Pb2ZnO2I2 [#12] was studied in ML-r2SCAN+rVV10, where its mean electron effective mass equals 0.44 electron masses.

Within ML-r2SCAN, La24HfTi11O60 [#6] is found to have a mean electron effective mass of 5.7 electron masses.

Within ML-r2SCAN+rVV10, Na2Tl5Ag2I6Br3 [#146] is found to have a mean electron effective mass of 0.63 electron masses.

Within ML-r2SCAN, OsOCl4 [P21/c] is found to have a mean electron effective mass of 14.2 electron masses.